## V2Te3 bilayer
ML-r2SCAN+rVV10 results
remark: this method failed a lab check
work of separation: 0.343 J/m2

## Hf3Nb2SiNi6O19 (Pmmn)
ML-r2SCAN+U results
rigidity modulus: 76 GPa